# ML estimates

Formula; Space group; Case; Functional; Remark; Result
La-Rh compound La6Rh5; P-31m; (0001) face; ML-r2SCAN meta-GGA; -; E_vac − E_F 2.63 eV
(011)-oriented C6H5K2LiO7 surface; P21; from the bulk band edges; ML-HSE06 hybrid DFT; -; ionisation energy 6.44 eV
LiSrGaF6 (lithium strontium gallium fluoride); P-31c; (10-11) face; ML-r2SCAN meta-GGA; -; surface formation energy 0.60 J/m²
Ca2Sc2O5 (calcium scandium oxide); Pca21; -; ML-r2SCAN meta-GGA; -; ΔH_f -3.54 eV/atom
Si0.7W0.13La0.11Al0.06O1.065N0.653 glass; -; -; ML-r2SCAN+rVV10; a learned potential made the glass; ΔE_form -2.21 eV/atom
ordered Ta0.5Nb0.5SiN3; Cm; T/K = 300; ML-r2SCAN meta-GGA; -; isotopically pure lattice thermal conductivity 33 W/(m K)
a-ZrO2/OsTa interface; -; -; ML-r2SCAN meta-GGA; a learned potential made the glass; unrelaxed W_ad 3.67 J/m²
CaAuF5; P-1; -; ML-r2SCAN meta-GGA; -; estimated band gap E_g 2.83 eV
Y7Fe8GeF49; R-3; -; ML-r2SCAN+U and HSE06; -; static dielectric constant ε_0 7.0
(P8H14Se2)Br2; P-1; -; ML-r2SCAN+rVV10; without LO-TO splitting; top zone-centre optical mode 2286 1/cm
NaSbO3/LaGa0.5In0.5O3 heterojunction, (001) orientation, at the in-plane lattice constant of PrScO3; -; -; an ML model of a dielectric-dependent hybrid+SOC; this method failed a lab check; conduction band offset (LaGa0.5In0.5O3 relative to NaSbO3) 3.02 eV
BiGaN2 (bismuth gallium nitride); R3m; (11-20) face; ML-r2SCAN meta-GGA; -; ionisation energy 4.38 eV
Ni-Pd-Pt compound Ni5Pd4Pt; Pnnm; -; ML-r2SCAN meta-GGA; -; ΔH_f 0.00 eV/atom
P212121 KAs(010) on P4/nmm BiOF(001); -; -; ML-r2SCAN+rVV10; this method failed a lab check; separation work 0.43 J/m²
cubic CsF(100)/cubic PtP2(110); -; -; ML-r2SCAN+rVV10 with HSE06 band edges; -; valence band offset (CsF relative to PtP2) -2.25 eV
Ce-Ga-Zn compound CeGaZn2; Cmcm; (010) face; ML-RPBE; -; adsorption energy of atomic nitrogen at the GGA-RPBE level -1.08 eV